* interface between NiBa3 and a-HfO2, interfacial oxygen 4.5 nm⁻²: ML-DFT (r2SCAN) (remark: a learned potential made the glass; this method failed a lab check) EWF 3.3 eV
* Ti-ended 211 MAX-structured Ti2AlC(0001) covered by Os(0001): ML-r²SCAN+rVV10 (remark: this method failed a lab check) work of separation 6.1 J/m2
* triclinic CaBeAsP (space group P1): ML-r²SCAN+rVV10 average lattice thermal conductivity κ_L at 300 K without isotope scattering (Boltzmann transport equation, r2SCAN) 7 W/(m·K)
* rhombohedral Rb3Y3SiS8 (space group R-3m): ML-hybrid DFT (HSE06) predicted band gap E_g 1.9 eV
* monoclinic Be2Ge2As3P (space group C2), Ni substitutional on Ge, in the growth that favours it most: ML-r²SCAN with HSE06 band edges (remark: further charges may be stable) formation energy with the Fermi level at midgap 1.6 eV
* ErZn2BiP2O2 (space group Pca21), at 300 K: ML-DFT (r2SCAN) isotopically pure lattice thermal conductivity 4 W/(m·K)
* orthorhombic Si2SNOF (space group Pmma): ML-r²SCAN+D4 shear modulus 28 GPa
* rock salt-structured NbN(110) covered by Ir(111): ML-r²SCAN+rVV10 (remark: this method failed a lab check) work of separation 4.3 J/m2
* monoclinic BaNi2O2 (space group C2): ML-DFT (r2SCAN) mean linear CTE at 300 K 11 ×10⁻⁶ K⁻¹
* TaNbZn6Si2 (space group I4mm): ML-DFT (r2SCAN) formation enthalpy -0.1 eV atom⁻¹
* cubic Si(111) contacted by tetragonal TiAlN2(001) [rock salt (100)]: ML-r²SCAN+rVV10 with HSE06 band edges (remark: this method failed a lab check) electron Schottky barrier 0.7 eV
* tetragonal LuTaC2 (space group P4/mmm): ML-DFT (r2SCAN) electrical resistivity at 300 K 26 μΩ·cm
* orthorhombic Y2Ru3Sn5 (space group Ibam), paired Ru-on-Y and Y-on-Ru antisites, charge: 0: ML-DFT (r2SCAN) formation energy of a close antisite pair 3.5 eV
* cubic Mg2Sn(111)/tetragonal MgF2(110) stack: ML-r²SCAN+rVV10 with HSE06 band edges ΔE_v (film relative to the substrate) 7.0 eV
* trigonal V6Fe2Ni6Ge18Pt3 (space group P-31m): ML-DFT (r2SCAN) ħω_p 2.1 eV
* orthorhombic Hf7Zr7CrNiPd48 (space group Cmme): ML-DFT (r2SCAN) formation enthalpy -0.7 eV atom⁻¹